Estimates for ideal, clean interfaces

With surrogate r2SCAN+rVV10, we obtain for Pm-3m Ti3AlC(111) on P6/mmm BaAg5(0001) a separation work of 2.78 J/m2.

Calculations on Fddd Sc2Se3(001) on F-43m CuCl(110) with surrogate r2SCAN+rVV10 yield a separation work of 0.91 J/m2.

With surrogate r2SCAN+rVV10, we obtain for the SrRuO$_3$(010)/Pa(110) interface a separation work of 6.28 J/m2.

Calculations on Cu(111) on Si-ended RuSi(111) (caesium chloride structure) with surrogate r2SCAN+rVV10 (remark: this method has passed no lab check, and failed one on pairs that react) yield an ideal work of separation (W$_{sep}$) of 3.16 J/m2.

Calculations on the AgScSe$_2$(0001)/PbTi$_3$O$_7$(001) interface with surrogate r2SCAN+rVV10 yield a separation work of 0.89 J/m2.

Calculations on the Hf$_2$S(0001)/YZn(100) interface with surrogate r2SCAN+rVV10 yield a separation work of 3.22 J/m2.

With surrogate r2SCAN+rVV10, we obtain for the WTe$_2$(001)/RbBr(110) interface (remark: this method failed a lab check: work of separation) a separation work of 0.21 J/m2.

Calculations on the NbAs(101)/Ti$_2$AlC(0001) interface with surrogate r2SCAN+rVV10 yield a separation work of 3.78 J/m2.

Calculations on the TiGa$_3$(112)/ZrSi(010) interface with surrogate r2SCAN+rVV10 yield a separation work of 2.94 J/m2.

Calculations on the CoSi(111)/HfMo$_2$(111) interface with surrogate r2SCAN+rVV10 yield a separation work of 4.69 J/m2.

Calculations on P6/mmm SrPd5(11-21) on P-31c Ti6O(10-10) with surrogate r2SCAN+rVV10 yield a separation work of 4.3 J/m2.

Calculations on the NaYS$_2$(0001)/AgCd$_2$GaS$_4$(010) interface with surrogate r2SCAN+rVV10 yield a separation work of 0.64 J/m2.

With surrogate r2SCAN+rVV10, we obtain for a film of Y(0001) on PtSi(111) (remark: this method has passed no lab check, and failed one on pairs that react) an ideal work of separation (W$_{sep}$) of 3.68 J/m2.

With surrogate r2SCAN+rVV10, we obtain for the BaNb$_4$O$_6$(100)/Nb$_3$Au(100) interface a separation work of 3.12 J/m2.

Calculations on the SrPd$_2$(110)/ScPt$_3$(100) interface with surrogate r2SCAN+rVV10 yield a separation work of 2.91 J/m2.

Calculations on the Mg(0001)/SnNb$_2$O$_6$(100) interface with surrogate r2SCAN+rVV10 (remark: this method failed a lab check: work of separation) yield a separation work of 0.86 J/m2.

With surrogate r2SCAN+rVV10, we obtain for Fm-3m Co2FeAl(111) on P6/mmm TaB2(0001) a separation work of 4.83 J/m2.

With surrogate r2SCAN+rVV10, we obtain for Fm-3m BaF2(110) on F-43m TaRuSb(110) a separation work of 1.21 J/m2.

Calculations on the Nb$_3$Sn(110)/SrSn(010) interface with surrogate r2SCAN+rVV10 yield a separation work of 1.57 J/m2.

Calculations on Pm-3m SmRh(111) on Pn-3m SiC2N4(111) with surrogate r2SCAN+rVV10 (remark: this method failed a lab check: work of separation) yield a separation work of 1.9 J/m2.

With surrogate r2SCAN+rVV10, we obtain for the MoP$_2$(010)/CoPt(001) interface a separation work of 3.68 J/m2.

Calculations on the NdSb(100)/Ta$_3$B$_2$(110) interface with surrogate r2SCAN+rVV10 yield a separation work of 2.47 J/m2.

With surrogate r2SCAN+rVV10, we obtain for the BaNb$_7$O$_9$(001)/TiNiSn(100) interface (remark: this method failed a lab check: work of separation) a separation work of 1.51 J/m2.

Calculations on the Nb$_3$Au(100)/Cs$_2$PbCl$_6$(100) interface with surrogate r2SCAN+rVV10 (remark: this method failed a lab check: work of separation) yield a separation work of 2.06 J/m2.